NiAl2MoO6 (space group No. 15); ML-r2SCAN+U; predicted volume deformation potential of the minimum direct band gap 0.04 eV